Neural-network predictions for real and hypothetical materials (not calculations):

crystal & space group & system & functional & remark & result \\
\hline
SrBiO2Cl & Cmce, orthorhombic & - & ML-r²SCAN+rVV10, quasi-harmonic to first order & - & mean linear thermal expansion coefficient at 300 K from r2SCAN 15.3 ppm/°C \\
rutile-type RuO2(100) with a Tl(0001) overlayer & - & - & ML-r²SCAN+rVV10 & this method failed a lab check & work of separation 1.27 J/m2 \\
crystalline CrMo on top of Al2O3 & - & - & ML-DFT-r2SCAN & a learned potential made the glass; this method failed a lab check & Φm,eff 4.13 eV \\
ZrIrSi & Pnma & (001) surface & ML-DFT-r2SCAN & - & ΔE_ads(NH3) at the r²SCAN level -1.34 eV \\
SrTiO3/AgTa0.5Nb0.5O3 heterostructure, coherently strained to (001)-oriented CaSnO3 & - & - & an ML model of a dielectric-dependent hybrid+SOC & this method failed a lab check & valence band lineup (first layer measured from the second layer) -0.51 eV \\
Y4N & Cmce, orthorhombic & (100) surface plane & an ML model of the study of adsorption in HSE06+D4 (starting from r²SCAN's structures) & - & adsorption energy of hydrogen from HSE06 with the D4 dispersion correction -1.33 eV \\
CaCeCuSe2S & Ima2 & (010) surface, from the bulk band edges & ML-DFT-r2SCAN & - & valence band maximum below the vacuum level 3.78 eV \\
CaCo2N2 & P63/mmc, hexagonal & (10-10) surface plane & ML-DFT-r2SCAN & - & surface energy 1.15 J/m2 \\
amorphous Ni45Cu20Si15H20 at 2.636 g/cm³ & - & - & ML-DFT-r2SCAN & a learned potential made the glass & static k value 16.2 \\
SnSeS & P3m1, trigonal & substitutional Al impurity at the Sn site & ML-r²SCAN+rVV10 with HSE06 band edges & further charges may be stable & (0/-1) level relative to the valence band maximum 0.57 eV \\
Al(100) [Fm-3m] on top of HfTe5(021) [Cmcm] & - & - & ML-r²SCAN+rVV10 & this method failed a lab check & work of separation 0.62 J/m2 \\
K3TaS4 & P-43m, cubic & neutral Ta vacancy, Ta-rich & ML-DFT-r2SCAN & - & defect formation enthalpy ΔHf 7.01 eV \\
I4/m Nb5Te4(100) on R-3m KPrS2(10-14) & - & - & ML-r²SCAN+rVV10 & this method failed a lab check & work of separation 0.22 J/m2 \\
MgZn3As16 & P21 & - & ML-DFT-r2SCAN & - & isotopically pure average lattice thermal conductivity at 300 K (r2SCAN, BTE) 2.99 W/m-K \\
MgB2C2 & Pbcn, orthorhombic & - & ML-DFT-PBEsol & - & predicted Eg 1.04 eV \\
Ca3TiO5 & C2/m, monoclinic & - & ML-DFT-HSE06 & - & high-frequency dielectric constant 3.71 \\
Ta2Ni/ZnO(10-10) Schottky contact & - & - & ML-DFT-r2SCAN & - & interfacial energy γ -0.26 J/m2 \\
Ga(001) [Cmce]/Si2N2O(100) [Cmc21] & - & - & ML-r²SCAN+rVV10 with HSE06 band edges & this method failed a lab check & electron injection barrier 3.86 eV \\
monolayer WSi2N4 on As(01-12) & - & - & ML-r²SCAN+rVV10 & - & unrelaxed work of separation W_sep 0.33 J/m2 \\
Ba3CuTa2O9 & C2/m, monoclinic & - & ML-DFT-r2SCAN & - & average electron effective mass 4.5 m_0 \\
KYb(CO3)2 & C2/c, monoclinic & (110) surface plane & ML-r²SCAN+U & - & valence band maximum below the vacuum level 6.43 eV \\
Hf3O & P6222, hexagonal & (10-12) surface plane & ML-DFT-PBEsol & - & surface energy 2.16 J/m2 \\
Ca4As2O9 & P-1, triclinic & (001) surface plane & ML-RPBE & - & ΔE_ads(OH) at the RPBE level 1.48 eV \\
Y9In6Ni27Pd5Pt & P-1, triclinic & - & ML-DFT-r2SCAN & - & ΔHf -0.41 eV atom⁻¹ \\